{"formula": "As in hcp Co at 450 K", "xc": "ML-DFT-r2SCAN", "Gibbs energy of GB segregation [eV]": -0.52}
{"formula": "Ni with C in solid solution (550 K)", "xc": "ML-DFT-r2SCAN", "Gibbs energy of GB segregation [eV]": -0.82}